Approximate values from a learned model.

[an ML model of a dielectric-dependent hybrid with spin–orbit coupling] β-Ga1.5Al0.5O3/β-Al0.75In0.5Ga0.75O3 heterojunction on β-AlGaO3(−201) (remark: this method failed a lab check): conduction band discontinuity ΔEc (positive if higher in β-Al0.75In0.5Ga0.75O3) = -0.3 eV